Rough figures, taken from calculations and perturbed at random

wurtzite ZnO (P63mc), Mg on Zn's site next to interstitial Zn / approximate hybrid DFT (HSE06) (remark: Mg_Zn–Zn_i(+2) has rearranged away from the named sites) / pair binding energy for neutral defects (> 0 is attractive): -0.13 eV
tetragonal SnO, Ga–vacancy defect pair (GaSn–VO) / approximate hybrid DFT (HSE06) / pair binding energy for Fermi level in the middle of the gap (> 0 is attractive): 0.49 eV
bixbyite In2O3, Mo–N defect pair (MoIn–NO) / approximate hybrid DFT (HSE06) (remark: the host may rearrange around Mo_In–N_O(+4)) / (4+/2+) thermodynamic transition level above the valence band edge: 0.45 eV
monoclinic HfO2, Si–W defect pair (SiHf–WHf) / approximate hybrid DFT (HSE06) / (0/-) thermodynamic transition level below the conduction band edge: 0.69 eV
GaAs, S–Si defect pair (SAs–SiAs) / approximate hybrid DFT (HSE06) / pair binding energy for Fermi level at the conduction band minimum (> 0 is attractive): 0.48 eV
cubic Y2O3 (Ia-3), Ca on Y's site next to Hf on Y's site / approximate hybrid DFT (HSE06) / pair binding energy for Ca_Y⁻ + Hf_Y⁰ ⇌ (Ca_Y–Hf_Y)⁻ (> 0 is attractive): 0.09 eV
α-quartz GeO2, diffusion of interstitial Ga, q = +1 / approximate DFT (r2SCAN) (remark: The lowest form's or the saddle's largest moves, in the smaller cell and then in HSE06, add up to over 0.8 Å, so HSE06's value is less sure) / E_mig along [0 0 1]: 1.16 eV
2H-WSe2, Re–vacancy defect pair (ReW–VW) / approximate hybrid DFT (HSE06) (remark: the donor level of Re_W is probably too deep) / pair binding energy for neutral defects (> 0 is attractive): 1.01 eV
4H-SiC (P6_3mc), Mg–vacancy defect pair (MgSi–VSi) / approximate hybrid DFT (HSE06) (remark: Mg_Si–v_Si(-2) can rearrange into a lower defect; Mg_Si–v_Si can rearrange into a lower defect; v_Si can rearrange into a lower defect) / pair binding energy for Mg_Si²⁻ + V_Si⁰ ⇌ (Mg_Si–V_Si)²⁻ (> 0 is attractive): -0.21 eV
diamond (C), Sn–vacancy defect pair (SnC–VC) / approximate hybrid DFT (HSE06) / (2+/+) thermodynamic transition level above the valence band edge: -0.16 eV
2H-MoS2, Cl–F defect pair (ClS–FS) / approximate hybrid DFT (HSE06) / pair binding energy for Cl_S⁰ + F_S⁻ ⇌ (Cl_S–F_S)⁻ (> 0 is attractive): 0.42 eV
garnet Y3Al5O12, Cl–vacancy pair moving on the O sublattice, q = +3 / approximate hybrid DFT (HSE06) / 3D migration energy barrier E_m: 2.53 eV